Formula & Symmetry & Functional & Remark & Result \\
\hline
Pd2CoRh3 & P2/c & ML-r2SCAN & - & resistivity ρ at 300 K 15.7 μΩ-cm \\
In0.5Al0.1875Ga0.3125As/InP0.625As0.375 heterostructure, strained to InP (001) & - & ML-HSE06 with spin–orbit coupling & this method failed a lab check & electron barrier from the first layer into the second layer -0.06 eV \\